# Surrogate-model predictions for materials that may not exist (not calculations)

At the ML-r2SCAN meta-GGA level, O2Pt2In3Sn (Cm) shows a bulk modulus of 115 GPa.